Values estimated by a neural network for known or invented materials (not first-principles results).

With ML-r2SCAN+U and HSE06, we obtain for tetragonal NiV<sub>2</sub>O<sub>4</sub> in P-4m2 a static dielectric constant of 13.1.
With ML-r2SCAN+rVV10 with HSE06 band edges, we obtain for I-42d MgGeP2(001) on Pnma Sr2Sn(001) a ΔE<sub>v</sub> (MgGeP<sub>2</sub> relative to Sr<sub>2</sub>Sn) of -0.98 eV.